{"formula": "Cs2ThUS6", "sg": "#225", "xc": "ML-HSE06+D3", "density [g/cm³]": 5.34}
{"formula": "Y3Co8Sn", "sg": "#160", "xc": "ML-r2SCAN", "(ρλ)_max (worst transport axis) [×10⁻¹⁶ Ω m²]": 24.6}
{"formula": "Sn2NiAg", "sg": "#225", "xc": "ML-r2SCAN", "N(E_F) [per eV per atom]": 0.438}
{"formula": "Ba4GaAgPd2Rh2", "sg": "#123", "xc": "ML-r2SCAN", "imaginary dielectric function ε_2 (interband only) at 3 eV": 9.6}